Task: estimate the ML-r²SCAN result for the CaRu<sub>2</sub>Ge<sub>2</sub>B (001) surface (P4/mmm).
Answer: O adsorption energy (r2SCAN) -1.3 eV

Q: What does ML-r²SCAN give for GdBi31O48 (P2)?
A: The modulus of rigidity is 27 GPa.

Task: estimate the ML-r²SCAN result for the Ca<sub>2</sub>GaAsO<sub>6</sub> (001) surface (P2<sub>1</sub>/c).
Answer: surface energy 1.3 J m-2

Q: What does ML-r²SCAN give for Mg2C (Fm-3m) (at 300 K)?
A: The lattice thermal conductivity without isotope scattering is 29 W/m-K.

Q: What does ML-r²SCAN give for the GdAlNb<sub>2</sub>O<sub>6</sub> (100) surface (Ima2)?
A: The surface energy is 1.7 J m-2.

Task: estimate the ML-HSE result for CaMoO4 (P-1).
Answer: predicted band-gap energy 5.3 eV

Task: estimate the ML-r²SCAN result for Ba7Al2PdPt19 (P1).
Answer: bulk modulus K 112 GPa

Q: What does ML-r²SCAN+D4 give for LiMgPt<sub>2</sub> (Fm-3m)?
A: The bulk modulus K is 133 GPa.

Task: estimate the ML-HSE result for Al<sub>3</sub>Ge<sub>10</sub>P<sub>3</sub> (Pmm2).
Answer: predicted band-gap energy 0.9 eV

Task: estimate the ML-HSE result for Ba<sub>5</sub>Sr<sub>2</sub>Ca<sub>3</sub>Hf<sub>10</sub>O<sub>30</sub> (I4mm).
Answer: ion-clamped dielectric constant 3.9

Task: estimate the ML-r²SCAN+rVV10 result for AcDyTe<sub>2</sub> (R-3m).
Answer: heat of formation -1.7 eV atom⁻¹

Q: What does ML-r²SCAN give for the AgInAlO<sub>4</sub> (011) surface (Imma)?
A: The vacuum work function is 5.7 eV.